These calculated values have been blurred a little, so none is exact

When a complex of the Al vacancy and Y at a site normally held by Al at nearest-neighbour separation in wurtzite AlN is calculated with approximate HSE06 (remark: Y_Al–v_Al(+1) can rearrange into a lower defect; Y_Al–v_Al can rearrange into a lower defect; the host may rearrange around Y_Al–v_Al(+1)), the transition level for +1/0 relative to the VBM is 0.37 eV.

We ran approximate HSE06 on As on Si's site next to C on O's site in low quartz (SiO2) (remark: As_Si–C_O(+1) can rearrange into a lower defect; As_Si–C_O can rearrange into a lower defect) and found that its transition level above valence band (+1/0) is 2.88 eV.

When Sn on Hf's site next to Ti on Hf's site in monoclinic HfO2 is calculated with approximate HSE06, the (+1/0) level measured from the valence band maximum is 0.43 eV.

When N on the As sublattice next to a single Si atom replacing Ga in zinc-blende GaAs is calculated with approximate HSE06, the transition level above valence band (+1/-1) is 0.62 eV.